A fitted model's guesses for possibly hypothetical materials (not simulated directly):

When Ac3Cs3F23GdK8 (space group C2/m, #12) is calculated with ML-r2SCAN meta-GGA, the electron effective mass is 0.59 electron masses.